amorphous silicon boron oxynitride (Si0.89B0.11O0.234N1.141) by ML-r2SCAN (remark: a learned potential made the glass) => static k value 7.6
amorphous Hf0.65In0.23Al0.12Ox by ML-r2SCAN (remark: a learned potential made the glass) => static k value 17.3